## orthorhombic Cr2B, B and Cr on each other's sites, charge: 0
ML-r²SCAN results
site-exchange energy for two neighboring atoms: 4.35 eV

## barium ruthenium germanide (Ba3Ru4Ge4) in P-6m2, Ge and Ru on each other's sites, charge: 0
ML-r²SCAN results
site-exchange energy for two neighboring atoms: 1.81 eV

## ordered Ga0.25Al0.75Sb in P-43m, Al and Ga on each other's sites, charge: 0
ML-r²SCAN results
site-exchange energy for two neighboring atoms: -0.06 eV

## CaY2Si3O10 in P21/m, Ca and Y on each other's sites, charge: 0
ML-r²SCAN results
site-exchange energy for two neighboring atoms: 1.08 eV

## cobalt indium germanide (CoInGe) in Pnma, Co and In on each other's sites, charge: 0
ML-r²SCAN results
site-exchange energy for two neighboring atoms: 2.25 eV

## Ca11MgZn10Bi intermetallic in C2/m, Mg and Ca on each other's sites, charge: 0
ML-r²SCAN results
site-exchange energy for two neighboring atoms: 0.29 eV

## yttrium gold tin sulfide (YAuSnS3) in Pnma, Au and S on each other's sites, charge: 0
ML-r²SCAN+rVV10 results
site-exchange energy for two neighboring atoms: 2.26 eV

## LaAlO3 in Ibca, Al and La on each other's sites, charge: 0
ML-r²SCAN results
site-exchange energy for two neighboring atoms: 5.49 eV

## Na2Bi4As3Se3 in Pca21, Se and As on each other's sites, charge: 0
ML-r²SCAN results
site-exchange energy for two neighboring atoms: 0.55 eV

## zinc chromium oxide (ZnCrO4) in P-1, Cr and Zn on each other's sites, charge: 0
ML-r²SCAN results
site-exchange energy for two neighboring atoms: 3.19 eV

## AgAl3P2Se2 in P-4m2, Ag and Al on each other's sites, charge: 0
ML-r²SCAN results
site-exchange energy for two neighboring atoms: 1.34 eV

## barium nickel arsenide (BaNi2As2) in P4/mmm, As and Ni on each other's sites, charge: 0
ML-r²SCAN results
site-exchange energy for two neighboring atoms: 2.74 eV

## cobalt nickel germanide (CoNiGe3) in Cmmm, Ge and Ni on each other's sites, charge: 0
ML-r²SCAN results
site-exchange energy for two neighboring atoms: 1.87 eV

## Hf2B2O7 in Pnma, B and Hf on each other's sites, charge: 0
ML-r²SCAN+U results
site-exchange energy for two neighboring atoms: 4.83 eV

## triclinic ZnMoO4, Zn and Mo on each other's sites, charge: 0
ML-r²SCAN results
site-exchange energy for two neighboring atoms: 4.29 eV

## silver tin telluride (AgSn3Te4) in Cmmm, Ag and Sn on each other's sites, charge: 0
ML-r²SCAN+rVV10 results
site-exchange energy for two neighboring atoms: 0.03 eV

## Ca2As2Se6 in P21/c, As and Se on each other's sites, charge: 0
ML-r²SCAN results
site-exchange energy for two neighboring atoms: 2.36 eV

## rhodium tin boride (Rh3SnB) in I4/mcm, Rh and Sn on each other's sites, charge: 0
ML-r²SCAN results
site-exchange energy for two neighboring atoms: 3.71 eV

## Na4LiInO4 in P1, O and Na on each other's sites, charge: 0
ML-r²SCAN results
site-exchange energy for two neighboring atoms: 3.62 eV

## Ru6Mo7 in R-3m, Mo and Ru on each other's sites, charge: 0
ML-r²SCAN results
site-exchange energy for two neighboring atoms: -0.02 eV

## AgAlSeTe in Cc, Ag and Al on each other's sites, charge: 0
ML-r²SCAN+rVV10 results
site-exchange energy for two neighboring atoms: 1.60 eV

## magnesium tantalum rhodium boride (Mg2TaRh5B2) in P4/mbm, Ta and Mg on each other's sites, charge: 0
ML-r²SCAN results
site-exchange energy for two neighboring atoms: 1.02 eV

## MnFe6Ti6 intermetallic in P6/mmm, Fe and Mn on each other's sites, charge: 0
ML-r²SCAN results
site-exchange energy for two neighboring atoms: -0.02 eV

## Sr6N2Te3 in I4/mmm, Sr and Te on each other's sites, charge: 0
ML-r²SCAN+rVV10 results
site-exchange energy for two neighboring atoms: 5.49 eV